Estimated by a model fitted to DFT

| Crystal | Space group | Case | Method | Remark | Result |
|---|---|---|---|---|---|
| monoclinic HfZrO4 (hafnium zirconium oxide) | Pc | defect pair of a sulfur-on-oxygen substitution and a silicon-on-zirconium substitution (S_O–Si_Zr), alloy in an ordered configuration | ML-HSE | shallow levels aren't counted | transition level below conduction band (+2/0) 3.31 eV |
| m-HfO2 | - | defect pair of an yttrium-on-hafnium substitution and nickel in an interstitial position (Y_Hf–Ni_i) | ML-predicted HSE | shallow levels aren't counted | transition level below conduction band (0/-1) 2.15 eV |
| cubic GaAs | - | defect pair of a cadmium-on-gallium substitution and an oxygen-on-arsenic substitution (Cd_Ga–O_As) | ML-estimated HSE | shallow levels aren't counted | transition level below conduction band (0/-2) 0.03 eV |
| 2H-WS2 | - | defect pair of carbon in an interstitial position and potassium in an interstitial position (C_i–K_i) | surrogate HSE | shallow levels aren't counted | transition level below conduction band (0/-1) 0.58 eV |
| 4H-SiC | P63mc | defect pair of a gold-on-carbon substitution and a phosphorus-on-carbon substitution (Au_C–P_C) | estimated HSE | shallow levels aren't counted | transition level below conduction band (+2/+1) 2.57 eV |
| ZrSiO4 | I41/amd | Sc on Zr's site next to Ti on Zr's site | surrogate HSE | shallow levels aren't counted | transition level below conduction band (0/-1) 5.89 eV |
| Si2N2O | Cmc21 | Al on Si's site next to As on O's site | estimated HSE | shallow levels aren't counted | transition level below conduction band (-1/-2) 2.82 eV |
| monoclinic ZrO2 | - | defect pair of a calcium-on-zirconium substitution and a lithium-on-zirconium substitution (Ca_Zr–Li_Zr) | surrogate HSE | shallow levels aren't counted | transition level below conduction band (0/-1) 4.16 eV |
| theta-Al2O3 | - | defect pair of a lutetium-on-aluminum substitution and a silicon-on-aluminum substitution (Lu_Al–Si_Al) | surrogate HSE | shallow levels aren't counted | transition level below conduction band (+1/-1) 0.69 eV |
| beta-Ga2O3 | - | defect pair of an antimony-on-gallium substitution and a tellurium-on-oxygen substitution (Sb_Ga–Te_O) | ML-estimated HSE | shallow levels aren't counted | transition level below conduction band (+4/+2) 3.24 eV |
| cubic CaF2 (calcium fluoride) | Fm-3m | defect pair of an aluminum-on-calcium substitution and a carbon-on-fluorine substitution (Al_Ca–C_F) | ML-estimated HSE | shallow levels aren't counted | transition level below conduction band (+4/+2) 5.6 eV |
| wurtzite GaN | P63mc | defect pair of a carbon-on-nitrogen substitution and a silicon-on-nitrogen substitution (C_N–Si_N) | estimated HSE | shallow levels aren't counted | transition level below conduction band (+4/+2) 2.62 eV |
| cubic Y2O3 | - | defect pair of a tellurium-on-oxygen substitution and carbon in an interstitial position (Te_O–C_i) | ML-predicted HSE | shallow levels aren't counted | transition level below conduction band (+4/+2) 3.34 eV |
| beta-Si3N4 | - | defect pair of a hafnium-on-silicon substitution and a vacancy on the nitrogen sublattice (Hf_Si–V_N) | estimated HSE | shallow levels aren't counted | transition level below conduction band (-1/-2) 1.44 eV |
| sphalerite ZnTe | - | defect pair of potassium in an interstitial position and lithium in an interstitial position (K_i–Li_i) | estimated HSE | shallow levels aren't counted | transition level below conduction band (+2/0) 0.05 eV |
| diamond (C) | - | defect pair of chlorine in an interstitial position and chlorine in an interstitial position (Cl_i–Cl_i) | ML-HSE | shallow levels aren't counted | transition level below conduction band (+1/0) 2.77 eV |